Read every value below as a machine-learned estimate of what the stated method would give, not as a calculation or measurement. Some random noise has been added.

System: the Mo-Nb pair (Mo_Al–Nbᵢ) in alpha-aluminum oxide (R-3c); functional: ML-estimated HSE06; association energy (neutral defects, > 0 is attractive): about 4.2 eV.
As for a pair made of As incorporated on the O sublattice and Au incorporated on the Hf sublattice in monoclinic hafnium oxide (P2₁/c, #14), the binding energy (neutral pair from neutral constituents, energy released on pairing) with ML-estimated HSE06 comes out at about 3.3 eV.
The ML-estimated HSE06 data give the complex binding energy (neutral pair from neutral constituents, positive if bound) for the Nb-Ag pair (Nb_Ga–Agᵢ) in beta-gallium oxide as -0.3 eV.
Going by ML-estimated HSE06, the E_bind (neutral defects, > 0 is attractive) for a complex of selenium-site tellurium and zinc-site antimony in zinc blende ZnSe should be about 0.9 eV.
ML-estimated HSE06 | the V_O-Ta_Ge associate in rutile germanium dioxide | complex binding energy (positive = bound) for neutral defects | -0.6 eV
ML-estimated HSE06 pairing energy (positive = bound) for neutral defects for a complex of a Ca-for-N substitution and a Si vacancy in disilicon dinitride oxide (Cmc2_1): 7.50 eV.
Our ML-estimated HSE06 estimate of the binding energy (positive if they attract) (between neutral defects) for an interstitial copper atom paired with an interstitial nickel atom in anatase titanium dioxide is about 0.2 eV.
In the case of the Pt-Cl pair (Pt_i–Cl_P) in zinc blende gallium monophosphide, the pair binding energy for neutral defects (positive = bound) from ML-estimated HSE06 is 1.1 eV.
Result for substitutional zirconium on the Mo site with a single bromine atom replacing S as its nearest neighbour in 1L MoS2, ML-estimated HSE06 level, defect-pair binding energy (all species neutral, positive for attraction): 2.1 eV.
In ML-estimated HSE06, the pairwise binding energy associated with the nearest-neighbour pair of one cobalt atom adsorbed on the sheet and substitutional beryllium on the Te site in 1L MoTe2 (remark: all defects neutral) is 1.46 eV.
The ML-estimated HSE06 value of the binding energy (positive if they attract) (between neutral defects) for oxygen-site arsenic paired with hafnium-site tantalum (AsO–TaHf) in hafnon (HfO4Si) is 3.8 eV.
Turning to a vacancy of O next to interstitial F in rutile GeO2 (P42/mnm), the ML-estimated HSE06 binding energy (positive if bound) for neutral defects amounts to 8.0 eV.
Question: For a Cr–Zn defect pair (Cr(Ti)–Znᵢ) in anatase (TiO₂), what is the binding energy (isolated defects minus complex) for neutral defects in ML-estimated HSE06? Answer: 2.8 eV.
The ML-estimated HSE06 value of the binding energy (positive if they attract) (between neutral defects) for Pt_i-Ru_W in 2H-tungsten diselenide (P63/mmc) is 0.9 eV.
Evaluating the complex binding energy (positive means attraction) for neutral defects for a S dopant on an O site complexed with a Be dopant on a Cu site in cuprite (red copper oxide) with ML-estimated HSE06 gives about -0.02 eV.
